Estimates from a network trained on simulations (not first-principles results):

Task: estimate the ML-r²SCAN+rVV10 result for glassy B0.5Si0.39Nb0.11Ox (remark: a learned potential made the glass).
Answer: Young's modulus 40.0 GPa

Q: What does ML-r²SCAN+rVV10 give for glassy Sn0.5Ga0.25In0.14Zn0.11Ox (remark: a learned potential made the glass)?
A: The Young's modulus is 123 GPa.

Q: What does ML-r²SCAN+rVV10 with HSE06 band edges give for Fm-3m ScSb(100) on P212121 BaSiO3(001) (remark: this method failed a lab check)?
A: The Schottky barrier Φn is 1.82 eV.

Task: estimate the ML model of a dielectric-dependent hybrid + SOC result for the interface of LaScO3 with KTaxSb1−xO3 (x = 0.25), coherently strained to (001)-oriented Ba0.5Pb0.5TiO3 (remark: this method failed a lab check).
Answer: VBM of LaScO3 relative to KTa0.25Sb0.75O3 0.58 eV